Properties predicted by machine learning for materials that may not exist (not calculations)

Crystal & Functional & Remark & Predicted Tauc band gap [eV] \\
\hline
amorphous Si37Mg32Ti26Zr5 oxide & ML-r2SCAN with HSE06's shift & a learned potential made the glass; this method failed a lab check & 4.5 \\